Crystal & Space group & Case & Functional & Remark & Result \\
\hline
amorphous Hf at 3.534 g/cm³ & - & - & ML-r2SCAN+rVV10 & a learned potential made the glass & E$_{form}$ 0.29 eV per atom \\
rhombohedral strontium hexafluorogermanate & R$\bar{3}$, #148 & - & ML-r2SCAN meta-GGA & - & high-frequency dielectric constant ε$_{∞}$ (r2SCAN) 1.98 \\
orthorhombic Ga1 S3 Sc1 & Cmc2$_{1}$, #36 & - & ML-r2SCAN+rVV10 & - & electron effective mass 1.02 mₑ \\
trigonal B3 Mo6 Ru2 Si2 & P31m, #157 & - & ML-r2SCAN meta-GGA & - & K$_{0}$ 280 GPa \\
monoclinic As1 F1 Mg2 O4 & Cc, #9 & - & ML-r2SCAN+rVV10 & - & enthalpy of formation -2.60 eV per atom \\
F3Cr3Mg2 & R32 & - & ML-HSE06 hybrid DFT & - & estimated band gap E$_{g}$ 0.00 eV \\
orthorhombic Ba1 Mn3 S4 & Cmc2$_{1}$, #36 & Al substitutional on Mn & ML-HSE06 hybrid DFT & further charges may be stable & (+1/0) level relative to the valence band maximum 2.50 eV \\
monoclinic Cd1 Cu2 S2 Se2 Sn1 & C2, #5 & H interstitial defect & ML-r2SCAN with HSE06 band edges & further charges may be stable & (+1/0) level relative to the valence band maximum 0.83 eV \\
In0.5Ga0.5As/In0.4375Al0.5625As0.9375P0.0625 on InP(001) & - & - & ML-HSE06 + SOC & this method failed a lab check & conduction band offset E$_{c}$(In$_{0.4375}$Al$_{0.5625}$As$_{0.9375}$P$_{0.0625}$) − E$_{c}$(In$_{0.5}$Ga$_{0.5}$As) 0.61 eV \\
Cs5Na4TlBr10 & I4 & - & ML-HSE06 hybrid DFT & - & estimated band gap E$_{g}$ 4.71 eV \\
orthorhombic Cu3 I2 Se1 & Imm2, #44 & (010) slab & ML-r2SCAN meta-GGA & - & surface energy γ 0.13 J/m² \\
monoclinic Si1 Te6 Ti2 & C2/m, #12 & - & ML-r2SCAN+rVV10 & - & G 16.5 GPa \\